Properties predicted by machine learning for known or invented materials:

Calculations on V_Si in Ag2ZnSiTe2Se2 [C2] (in the growth environment that most promotes this defect) with ML-r2SCAN+rVV10 with HSE06 band edges (remark: further charges may be stable) yield an energy of defect formation with the Fermi level at the gap centre of 2.00 eV.